compound, space group, functional, minimum plasma frequency [eV]
monoclinic Al4HfSc, "Cm, no. 8", ML-r2SCAN meta-GGA, 2.8
orthorhombic Al2ZnPtBa, "Imm2, no. 44", ML-r2SCAN meta-GGA, 3.9
La2AgZn2, C2/m, ML-r2SCAN meta-GGA, 2.2
monoclinic AuCu3Te8, "C2/m, no. 12", ML-r²SCAN+rVV10, 4.5
orthorhombic Si2Ge4As3Pd3, "Cmmm, no. 65", ML-r²SCAN+rVV10, 2.4
orthorhombic AlMoP, "Fdd2, no. 43", ML-r2SCAN meta-GGA, 1.6
tetragonal Ru2YCaGe2, "P4mm, no. 99", ML-r2SCAN meta-GGA, 2.3
tetragonal In7PdSr2, "P-4m2, no. 115", ML-r2SCAN meta-GGA, 3.1